Estimated by a model fitted to DFT

estimated HSE06 run on monoclinic hafnia, interstitial C atom paired with an Ag-on-Hf substitution (remark: shallow levels aren't counted) finished: (−1/−2) double acceptor level above the valence band = 3.78 eV
estimated HSE06 run on 4H-silicon carbide, Te-on-C substitution paired with a S-on-C substitution finished: binding energy Eb (positive if bound) for S_C^{×} + Te_C^{×} -> (S_C-Te_C)^{×} = 0.2 eV